Estimates from a network trained on simulations (not first-principles results):

Within ML-r²SCAN+rVV10, the (0001) facet of ZnCd2I6 (space group P-31m, no. 162) is found to have an IP of 6.51 eV.

The (10-1) facet of Ta4HgO11 (space group C2/c, no. 15) was studied in ML-r2SCAN, where its IP equals 7.42 eV.

Within ML-r2SCAN, the (211) facet of ZnBa3O4 (space group I-43d, no. 220) is found to have an IP of 2.90 eV.

Within ML-r2SCAN, the (110) facet of In4ZnSiAs6 (space group I-42d, no. 122) is found to have an IP of 5.19 eV.

The (101) facet of AlGa2PSe3 (space group Cm, no. 8) was studied in ML-r²SCAN+rVV10, where its IP equals 5.87 eV.

The (112) facet of Al2SbP (space group P-4m2, no. 115) was studied in ML-r2SCAN, where its IP equals 5.31 eV.

The (100) surface of PtZr7O16 (space group P1) was studied in ML-r2SCAN, where its IP equals 6.48 eV.

Within ML-r2SCAN, the (100) facet of In3AgSb2Se2 (space group P-4m2, no. 115) is found to have an IP of 5.08 eV.

The (10-10) facet of Ce2Cs3Br6Cl3 (space group P-3m1, no. 164) was studied in ML-r²SCAN+rVV10, where its IP equals 4.24 eV.

Within ML-r2SCAN, the (10-1) facet of GaMg2LaO5 (space group P1, no. 1) is found to have an IP of 5.48 eV.

Within ML-r2SCAN, the (110) facet of SnAg4P8 (space group P-4, no. 81) is found to have an IP of 4.99 eV.

Within ML-r²SCAN+rVV10, the (0001) facet of Cr3GaMg2S8 (space group R-3m, no. 166) is found to have an IP of 5.35 eV.

The (001) facet of AsTeBr (space group Pnma, no. 62) was studied in ML-r²SCAN+rVV10, where its IP equals 5.74 eV.

The (0001) facet of Pt2RbS3 (space group R-3m, no. 166) was studied in ML-r²SCAN+rVV10, where its IP equals 3.20 eV.

Within ML-r2SCAN, the (0001) facet of zinc metagermanate (space group R-3, no. 148) is found to have an IP of 6.68 eV.

Within ML-r²SCAN+rVV10, the (001) surface of ZrOS (space group P4/nmm) is found to have an IP of 6.98 eV.